Machine-learning estimates for known or invented materials.

Within ML-r2SCAN, cubic TiW3 (space group Fm-3m) is found to have an electrical resistivity at 300 K of 7.2 μΩ cm.

rhombohedral LaAlO3(01-12) covered by tetragonal Nd2O2Te(101) was studied in ML-r2SCAN+rVV10 (remark: this method failed a lab check), where its separation work equals 1.63 J/m2.